Surrogate-model predictions for real and hypothetical materials.

CuZn₇In₁₆Po₃₂ (P4̄3m); ML-r2SCANh; estimated band gap 0.00 eV
KTl6Ag2SbS19 (I-42m); ML-r2SCAN+rVV10; estimated band gap 1.23 eV